Estimated by a model fitted to DFT

| formula | symmetry | case | method | remark | result |
|---|---|---|---|---|---|
| α-beryllium oxide | - | H–Ge complex (H_i–Ge_Be) | surrogate HSE06 | shallow levels aren't counted | E(+3/+1) - E_VBM 3.04 eV |
| monoclinic zirconia | #14 | Mg–Ba complex (MgZr–BaZr) | ML-predicted HSE06 | shallow levels aren't counted | E(−2/−4) - E_VBM 2.48 eV |
| cubic MgO (magnesium oxide) | #225 | Ti–Sn complex (TiMg–SnMg) | ML-predicted HSE06 | shallow levels aren't counted | E(+1/0) - E_VBM 4.97 eV |
| alpha-quartz SiO2 | P3221 | Ga on O's site next to P on Si's site | ML-HSE06 | shallow levels aren't counted | E(+2/+1) - E_VBM 2.28 eV |
| Y3Al5O12 | Ia-3d | Zr migration by the interstitial mechanism, garnet, charge +2 | surrogate HSE06 | - | migration barrier 1.43 eV |
| tetragonal rutile tin dioxide | - | vacancy–Mg complex (VSn–MgSn) | surrogate HSE06 | shallow levels aren't counted | E(−2/−3) - E_VBM 2.77 eV |
| monoclinic HfO2 | P21/c | Br on O's site next to Lu on Hf's site | estimated HSE06 | - | pair binding energy for Br_O (q = +3) + Lu_Hf (q = +1) → (Br_O–Lu_Hf) (q = +4) (energy cost of separating the pair) 0.78 eV |
| Sc2O3 | Ia-3 | W migration by the interstitial mechanism, bixbyite, charge 0 | surrogate r2SCAN | - | migration barrier 1.93 eV |